Surrogate-model predictions

3C-SiC, B on C's site next to interstitial Cl by ML-estimated HSE06 -> complex binding energy for total charge +1 1.58 eV
monoclinic HfO2, As_Hf-Ti_Hf pair by ML-estimated HSE06 -> binding energy in the neutral charge state 0.24 eV